Crystal & Symmetry & System & Functional & Remark & Result \\
\hline
Ag2MgAsS4 & I-4, no. 82 & - & ML-HSE06 & - & predicted band-gap energy 0.0 eV \\
In(001)/monolayer SnSe2 junction & - & - & ML-r2SCAN+rVV10 & - & work of separation without relaxation 1.3 J/m^2 \\
Rb2PaI4Cl2 & P21/c, no. 14 & - & ML-r2SCAN+rVV10 & - & effective mass of electrons 22 m_0 \\
TiPdAg & P4/nmm & (001) surface & ML-r2SCAN & - & electron work function 4.2 eV \\
amorphous Fe38Co51B11 & - & - & ML-r2SCAN & a learned potential made the glass & mass per unit volume 8.1 g/cm3 \\
Ru(0001)/monolayer HfS2 junction & - & - & ML-r2SCAN+rVV10 & - & work of separation without relaxation 1.6 J/m^2 \\
CrBN3 & R-3c & (01-12) surface & ML-r2SCAN & - & IP 5.8 eV \\
FeInZrSe3 (iron indium zirconium selenide) & Cmcm, no. 63 & (100) slab & ML-r2SCAN & - & specific surface energy 0.2 J/m^2 \\
amorphous Ta51Si49 oxynitride with 12% N & - & - & ML-r2SCAN & a learned potential made the glass & formation energy per atom -2.7 eV per atom \\
MgTeO4·H2O & P-1, no. 2 & - & ML-r2SCAN & - & predicted band-gap energy 3.2 eV \\
amorphous Mg94Ca6 oxynitride with 55% N & - & - & ML-r2SCAN with HSE06's shift & a learned potential made the glass; this method failed a lab check & predicted optical gap E_opt from Tauc extrapolation 2.5 eV \\
Pb3TaF11 (lead tantalum fluoride) & Cmcm, no. 63 & - & ML-r2SCAN & - & formation energy from the elements -3.0 eV per atom \\
ordered Sr0.5Ca0.5S & I41/amd, no. 141 & missing strontium atom, defect formation energy minimized over growth conditions & ML-r2SCAN with HSE06 band edges & further charges may be stable & formation energy (EF = Eg/2) 1.1 eV \\
NH4Ti3S6·NH3 & Pm, no. 6 & - & ML-r2SCAN+rVV10 & - & formation energy from the elements -1.0 eV per atom \\
Li4Hf2InO7 (lithium hafnium indium oxide) & P3, no. 143 & - & ML-HSE06 & - & high-frequency dielectric constant 3.9 \\
CsIBr4 & C2/c, no. 15 & - & ML-r2SCAN+rVV10 & - & formation energy from the elements -0.8 eV per atom \\
La8Nb4Ir16Pd9Pb3 & P1 & - & ML-r2SCAN & - & compression modulus 151 GPa \\
V-Cr-Ru compound V4CrRu & Cmmm, no. 65 & - & ML-r2SCAN & - & predicted band-gap energy 0.0 eV \\
CsCrO3F & Cc & - & ML-r2SCAN & - & high-frequency dielectric constant 2.6 \\
Ca-Zn-Co-Rh compound Ca4Zn4Co3Rh & Cm, no. 8 & - & ML-r2SCAN & - & formation energy from the elements -0.2 eV per atom \\
cubic perovskite AgTaO3 & - & - & ML-r2SCAN & - & effective mass of electrons 0.4 m_0 \\
Ca2In2O5 & Cc & neutral O vacancy, O-rich & ML-r2SCAN & - & ΔEf 4.0 eV \\
Ia-3 Ho2O3(110) on top of I-42d ZnGeP2(110) & - & - & ML-r2SCAN+rVV10 with HSE06 band edges & 4f levels left out & ΔEv (Ho2O3 relative to ZnGeP2) -2.9 eV \\
amorphous Si75Sc15La10 oxide & - & - & ML-r2SCAN & a learned potential made the glass & formation energy per atom -3.1 eV per atom \\